ML estimates for real and hypothetical materials

Crystal	Symmetry	System	Method	Remark	Result
Pu2Si2O7	C2/m, #12	O self-interstitial (O_{i})	ML-r²SCAN with HSE06 band edges	further charges may be stable	(0/-) thermodynamic transition level above the valence band edge 1.3 eV
CuPd4O5	P42/m	-	ML-r²SCAN+U	-	E_form -0.7 eV atom⁻¹